* Au4Zn2TiZr3O16 (1 0 0) surface in No. 227: an ML model of the study of adsorption in HSE06+D4 (starting from r2SCAN's structures) HSE06-D4 adsorption energy of OH 1.11 eV
* Hf5AlN8 (3 1 1) surface in No. 216: an ML model of the study of adsorption in HSE06+D4 (starting from r2SCAN+rVV10's structures) HSE06-D4 adsorption energy of CO -2.09 eV
* PdLiH2 (0001) surface in No. 166: ML-RPBE RPBE Ead(CH3) 1.15 eV
* GaNi2Al2Mn2Ge (1 1 4) surface in No. 47: ML-RPBE DFT-RPBE adsorption energy E_ads of C 2.52 eV
* BiY2Li3Se6 (1 0 0) surface in No. 44: an ML model of the study of adsorption in HSE06+D4 (starting from r2SCAN's structures) HSE06-D4 adsorption energy of CO -0.57 eV
* La5Sb2As3Ir5 (1 1 0) surface in No. 123: ML-RPBE DFT-RPBE adsorption energy E_ads of N -0.54 eV
* SnDy2S5 (0 1 0) surface in No. 55: ML-BEEF-vdW, on RPBE's structures E_ads of CO (BEEF-vdW) -0.45 eV
* Rb2NpO4 in I4/mmm, (112) surface: an ML model of the study of adsorption in HSE06+D4 (starting from r2SCAN's structures) energy change on oxygen adsorption using the HSE06 hybrid functional with Grimme's D4 dispersion 2.89 eV
* AlCdCsTe3 (1 1 1) surface in No. 20: ML-BEEF-vdW, on RPBE's structures E_ads of CO (BEEF-vdW) -0.32 eV
* Rh4Ni12Fe7Mn (0 0 1) surface in No. 1: ML-RPBE DFT-RPBE adsorption energy E_ads of H -0.43 eV
* Ca2La2O5 in Cmcm, (130) surface: an ML model of the study of adsorption in HSE06+D4 (starting from r2SCAN's structures) energy change on fluorine adsorption using the HSE06 hybrid functional with Grimme's D4 dispersion 0.08 eV
* Ni7(TeO3)6Cl2 in R-3, (2-1-16) surface: ML-r2SCAN meta-GGA r2SCAN-calculated adsorption energy E_ads for NH3 -1.13 eV
* Ni4Os (1 2 1) surface in No. 87: ML-RPBE DFT-RPBE adsorption energy E_ads of C 1.77 eV
* CaB12 (calcium dodecaboride) in No. 225, (3 3 1)-oriented surface: ML-r2SCAN meta-GGA energy of oxygen adsorption with the regularized-restored SCAN (r²SCAN) functional -2.15 eV
* Co18V14IrCu11 in R-3m, (0001) surface: ML-RPBE DFT-RPBE adsorption energy E_ads of N 0.16 eV
* RuB4 in Pmmn, (011) surface: ML-RPBE DFT-RPBE adsorption energy E_ads of N -0.18 eV
* Ni9La2Ge (0 3 2) surface in No. 65: ML-RPBE DFT-RPBE adsorption energy E_ads of O -1.18 eV
* NiBiTe (0001) surface in No. 156: ML-RPBE DFT-RPBE adsorption energy E_ads of H 0.59 eV
* PdNiCa3 (0 1 2) surface in No. 11: ML-r2SCAN meta-GGA r2SCAN-calculated adsorption energy E_ads for NH3 -0.72 eV
* AtFeSe2 (1 0 2) surface in No. 122: ML-RPBE DFT-RPBE adsorption energy E_ads of H 0.09 eV
* Rh12Ru3Ga6Cr11La2 (10-11) surface in No. 166: an ML model of the study of adsorption in HSE06 (starting from r2SCAN+rVV10's structures) ΔE_ads(CO) at the HSE06 level -2.35 eV
* InCu2Ti (1 1 0) surface in No. 225: ML-RPBE DFT-RPBE adsorption energy E_ads of S -2.38 eV
* MnKSi2O6 (1 1 0) surface in No. 15: an ML model of the study of adsorption in HSE06 (starting from r2SCAN's structures) ΔE_ads(OH) at the HSE06 level 1.13 eV
* Fe4Ga3CaGe8 (2 0 -1) surface in No. 12: ML-RPBE RPBE Ead(OH) -0.71 eV
* Sn7Zr3O20 (1 0 3) surface in No. 34: ML-r2SCAN meta-GGA energy of hydrogen adsorption with the regularized-restored SCAN (r²SCAN) functional -1.06 eV
* P2PtN (10-10) surface in No. 194: ML-RPBE RPBE Ead(OH) -0.45 eV
* SnWAs (2 0 -1) surface in No. 12: ML-RPBE RPBE Ead(CO) -1.00 eV
* Ir4Ge3Te5 (0 1 0) surface in No. 29: an ML model of the study of adsorption in HSE06 (starting from r2SCAN's structures) fluorine adsorption energy calculated with the HSE06 hybrid functional 0.26 eV
* CuZrSiP (1 0 2) surface in No. 129: ML-RPBE DFT-RPBE adsorption energy E_ads of H -0.56 eV
* Rh3Hg2P in P4132, (310) surface: ML-RPBE DFT-RPBE adsorption energy E_ads of S -1.04 eV
* Hf4CN3 (01-12) surface in No. 166: an ML model of the study of adsorption in HSE06+D4 (starting from r2SCAN's structures) energy change on oxygen adsorption using the HSE06 hybrid functional with Grimme's D4 dispersion -1.56 eV
* CrNb2Ca (1 0 3) surface in No. 71: ML-RPBE DFT-RPBE adsorption energy E_ads of O -2.65 eV